Machine-learning estimates, not calculations

According to ML-estimated HSE06, Ge on Si's site next to Sn on C's site in 4H-SiC in P63mc has a binding energy for all-neutral constituents of -0.18 eV.